Estimates from a network trained on simulations.

compound	space group	system	method	remark	result
Ba2NiO12Te3	No. 166	-	ML-HSE06	-	clamped-ion dielectric permittivity ε(∞) 3.6
amorphous tin tungsten silicon oxide (Sn0.4W0.39Si0.21O2.39)	-	-	ML-r2SCAN+rVV10	a learned potential made the glass	formation energy -2.1 eV per atom
LaZnGe	I-42m	-	ML-r2SCAN	-	estimated band-gap energy 0.0 eV
BCNdS	No. 64	300 K	ML-r2SCAN+rVV10	-	lattice thermal conductivity without isotope scattering 11 W/m-K
yttrium monosilicide deposited on cadmium sulfide (000-1)	-	-	ML-r2SCAN	-	interfacial energy per unit area (γ_int) -1.8 J/m²
Al4Ca3LaSi4	No. 194	-	ML-r2SCAN	-	estimated band-gap energy 0.0 eV
La3Si4	No. 63	-	ML-r2SCAN	-	plasma frequency ω_p 2.4 eV
a-Hf22.1Mg15Si2.4O53.2N7.3	-	-	ML-r2SCAN	a learned potential made the glass	total dielectric constant (electronic + ionic) 16